glassy 58.3HfO2–10.7Al2O3–22.6ZrO2–8.3Ta2O5 (mol%) | ML-r2SCAN with HSE06's shift (remark: a learned potential made the glass; this method failed a lab check) | predicted optical gap E_opt from Tauc extrapolation 5.1 eV
amorphous As20Ti10Se40Te30 | ML-r2SCAN with HSE06's shift (remark: a learned potential made the glass; this method failed a lab check) | predicted optical gap E_opt from Tauc extrapolation 1.0 eV
amorphous Zr57Ta43 oxide | ML-r2SCAN with HSE06's shift (remark: a learned potential made the glass; this method failed a lab check) | predicted optical gap E_opt from Tauc extrapolation 4.8 eV
amorphous Ti57Sc35Si8 oxide | ML-r2SCAN with HSE06's shift (remark: a learned potential made the glass; this method failed a lab check) | predicted optical gap E_opt from Tauc extrapolation 4.2 eV
glassy Si0.64Al0.16B0.11Y0.09O0.728N0.728 | ML-r2SCAN with HSE06's shift (remark: a learned potential made the glass; this method failed a lab check) | predicted optical gap E_opt from Tauc extrapolation 4.8 eV
amorphous Si24Ge11Se58S7 | ML-r2SCAN with HSE06's shift (remark: a learned potential made the glass; this method failed a lab check) | predicted optical gap E_opt from Tauc extrapolation 2.1 eV
amorphous Al82Ta16Si2 oxide | ML-r2SCAN with HSE06's shift (remark: a learned potential made the glass; this method failed a lab check) | predicted optical gap E_opt from Tauc extrapolation 5.2 eV
glassy Ge14As25Te54Se7 | ML-r2SCAN with HSE06's shift (remark: a learned potential made the glass; this method failed a lab check) | predicted optical gap E_opt from Tauc extrapolation 0.7 eV
glassy Si0.72Sr0.28O0.807N0.609 | ML-r2SCAN with HSE06's shift (remark: a learned potential made the glass; this method failed a lab check) | predicted optical gap E_opt from Tauc extrapolation 5.0 eV
amorphous Hf50Y20La16Al14 oxide | ML-r2SCAN with HSE06's shift (remark: a learned potential made the glass; this method failed a lab check) | predicted optical gap E_opt from Tauc extrapolation 5.6 eV
amorphous Al47Si33Se20 | ML-r2SCAN with HSE06's shift (remark: a learned potential made the glass; this method failed a lab check) | predicted optical gap E_opt from Tauc extrapolation 1.7 eV
glassy 50.9TiO2–13.9Ta2O5–27.9HfO2–7.3La2O3 (mol%) | ML-r2SCAN with HSE06's shift (remark: a learned potential made the glass; this method failed a lab check) | predicted optical gap E_opt from Tauc extrapolation 4.3 eV